1. MnFe2B in Pnma, Fe migration by the vacancy mechanism, path: the easiest: ML-r2SCAN on a learned potential's paths migration energy 1.47 eV
2. Ge2GaAs in I-42d, no. 122, migration of the As interstitial, path: the easiest: ML-r2SCAN on a learned potential's paths migration energy 0.52 eV
3. Sn7IrO16 in Immm, no. 71, O vacancy (V_O) diffusion, path: the easiest: ML-r2SCAN on a learned potential's paths migration energy 1.47 eV
4. Ni4PtO6 in R-3c, no. 167, Ni vacancy (V_Ni) diffusion, ion charge: 2, path: the easiest: ML-HSE06 on a learned potential's paths migration energy 1.06 eV
5. Dy2Mn12P7 in P-6, no. 174, P vacancy (V_P) diffusion, path: the easiest: ML-r2SCAN on a learned potential's paths migration energy 1.10 eV
6. MgCdTe2 in P-4m2, no. 115, Te vacancy (V_Te) diffusion, ion charge: -2, path: the easiest: ML-r2SCAN+rVV10 on a learned potential's paths migration energy 1.13 eV
7. lanthanum tantalate in P2/c, no. 13, La vacancy (V_La) diffusion, ion charge: 3, path: the easiest: ML-HSE06 on a learned potential's paths migration energy 2.37 eV
8. HfNi in Cmcm, Ni migration by the vacancy mechanism, path: the easiest: ML-r2SCAN on a learned potential's paths migration energy 1.05 eV
9. Sr5As3F in I4/mcm, no. 140, F vacancy (V_F) diffusion, ion charge: -1, path: the easiest: ML-HSE06 on a learned potential's paths migration energy 1.99 eV
10. Li2SiS3 in P21/c, Li migration by the vacancy mechanism, charge: 1, path: the easiest: ML-r2SCAN on a learned potential's paths migration energy 0.37 eV
11. MgBe7Te8 in F-43m, no. 216, migration of the Mg interstitial, ion charge: 2, path: the easiest: ML-HSE06 on a learned potential's paths migration energy 0.54 eV
12. YCrNbO7 in P-1, no. 2, migration of the Cr interstitial, ion charge: 2, path: the easiest: ML-r2SCAN on a learned potential's paths migration energy 1.20 eV
13. indium vanadate in I41/amd, no. 141, In vacancy (v_In) diffusion, ion charge: 3, path: the easiest: ML-HSE06 on a learned potential's paths migration energy 2.02 eV
14. Ba3CaHf4O12 in I4mm, no. 107, O vacancy (V_O) diffusion, ion charge: -2, path: the easiest: ML-r2SCAN on a learned potential's paths migration energy 0.69 eV
15. ZnGaSbTe in R3m, no. 160, migration of the Sb interstitial, ion charge: 1, path: the easiest: ML-r2SCAN+rVV10 on a learned potential's paths migration energy 0.40 eV
16. Mg6Ir5Cu in Cmmm, no. 65, Cu vacancy (V_Cu) diffusion, path: the easiest: ML-r2SCAN on a learned potential's paths migration energy 1.69 eV
17. niobium monosulfide in P-6m2, no. 187, migration of the S interstitial, path: the easiest: ML-r2SCAN on a learned potential's paths migration energy 1.19 eV
18. Cs4Mg3Zn3Te4S2O2 in Pmm2, no. 25, Cs vacancy (V_Cs) diffusion, ion charge: 3, path: the easiest: ML-HSE06 on a learned potential's paths migration energy 0.48 eV
19. Bi3O3(PO4) in R3m, Bi migration by the vacancy mechanism, charge: 3, path: the easiest: ML-r2SCAN on a learned potential's paths migration energy 1.49 eV
20. lutetium titanate in P41212, no. 92, Lu vacancy (V_Lu) diffusion, ion charge: 3, path: the easiest: ML-r2SCAN on a learned potential's paths migration energy 2.42 eV
21. Na3CuTe2 in Ibam, no. 72, migration of the Te interstitial, path: the easiest: ML-HSE06 on a learned potential's paths migration energy 0.44 eV
22. Ba2MgIr4Sn4 in Cmcm, no. 63, migration of the Sn interstitial, path: the easiest: ML-r2SCAN on a learned potential's paths migration energy 0.57 eV
23. CaTi2O4 in Cmcm, no. 63, migration of the O interstitial, ion charge: -2, path: the easiest: ML-HSE06 on a learned potential's paths migration energy 0.34 eV
24. K2Ag2SnS4 in Fddd, no. 70, Ag vacancy (V_Ag) diffusion, ion charge: 1, path: the easiest: ML-r2SCAN on a learned potential's paths migration energy 0.81 eV